In (101)/YAlO₃ (001) stack / ML-r2SCAN+rVV10 (remark: this method failed a lab check) / work of separation: 0.73 J/m²
Pt2Sn3 on Cd2SeTe(001) / ML-r2SCAN / interface energy: 0.68 J/m²
UO₃ (110) (Pm3̄m) with a ZrGeTe₄ (010) (Cmc2₁) overlayer / ML-r2SCAN+rVV10 (remark: this method failed a lab check) / work of separation: 0.32 J/m²
P impurity in Mo at T = 550 K / ML-r2SCAN / free energy of segregation to grain boundaries: -1.82 eV
Pd₃Pb₂Sb [Cmc2₁, orthorhombic], (110) facet / ML-RPBE / adsorption energy of OH by RPBE: 0.45 eV
MgO (100) (Fm3̄m) with a Gd₂BiO₂ (001) (I4/mmm) overlayer / ML-r2SCAN+rVV10 (remark: this method failed a lab check) / work of separation: 0.46 J/m²
amorphous Ge36As8Te19Se37 / ML-r2SCAN+rVV10 (remark: a learned potential made the glass) / formation energy: -0.07 eV/atom
LaVO₄ [P3̄m1, trigonal], (0001) facet, from the bulk band edges / ML-HSE06 / ionization potential: 6.88 eV
La2Co3ZnGe4 [Fmm2] / ML-r2SCAN / shear modulus: 56 GPa
amorphous SiTaOxNy (Si:Ta = 55:45, O:N = 64:36) / ML-r2SCAN (remark: a learned potential made the glass) / formation energy: -2.14 eV/atom
AgCuAl₂Te₄ [I4̄2m, tetragonal], Be_Al defect, in the growth that favours it most / ML-r2SCAN+rVV10 with HSE06 band edges (remark: further charges may be stable) / formation energy with Fermi level in mid gap: -0.20 eV
Ca₂H₃Br [P3̄m1, trigonal], (101̄1) facet / ML-r2SCAN / ionization potential: 4.17 eV
In₀.₂₅Al₀.₁₂₅Ga₀.₆₂₅As–GaP₀.₆₈₇₅As₀.₃₁₂₅ heterointerface, (001) orientation, at the in-plane lattice constant of GaAs / ML-HSE06 + spin-orbit coupling (remark: this method failed a lab check) / electron barrier from the first layer into the second: 0.28 eV
Pt₂Sn [Pnma, orthorhombic], (013) facet / ML-r2SCAN / surface energy: 1.05 J/m2
Rb₃Rh₂I₉ [P6₃/mmc, hexagonal], (0001) facet / ML-r2SCAN / surface energy: 0.07 J/m2
Fe₄Ni₃P₂₄Pt [C2/m, monoclinic] / ML-r2SCAN / predicted band gap: 0.00 eV